# Neural-network predictions for possibly hypothetical materials (not calculations)

Within ML-r2SCAN, YZn in contact with GaN (10-10) is found to have a specific interface energy γi of -0.5 J/m2.

Within ML-r2SCAN, CaAl2 in contact with InAs (001) is found to have a specific interface energy γi of -0.3 J/m2.

ScH2 in contact with Ge (001) was studied in ML-r2SCAN, where its specific interface energy γi equals 0.6 J/m2.

YSb in contact with ZnO (10-10) was studied in ML-r2SCAN, where its specific interface energy γi equals -1.9 J/m2.

Within ML-r2SCAN, V3Ge in contact with AlN (000-1) is found to have a specific interface energy γi of 2.4 J/m2.

Fe in contact with 6H-SiC (000-1) was studied in ML-r2SCAN, where its specific interface energy γi equals 4.3 J/m2.

Within ML-r2SCAN, Zr3Cu4Si2 on InAlAs2(110) is found to have a specific interface energy γi of 0.6 J/m2.

Within ML-r2SCAN, Pt5Ga3 in contact with H-terminated diamond (001) is found to have a specific interface energy γi of 1.3 J/m2.

Within ML-r2SCAN, VB2 in contact with InP (001) is found to have a specific interface energy γi of 1.5 J/m2.

Within ML-r2SCAN, Mo5Si3 on Ge(110) is found to have a specific interface energy γi of 1.5 J/m2.

LaSi on 3C-SiC(001) was studied in ML-r2SCAN, where its specific interface energy γi equals 1.7 J/m2.

YTe in contact with In2AsP (001) was studied in ML-r2SCAN, where its specific interface energy γi equals -0.4 J/m2.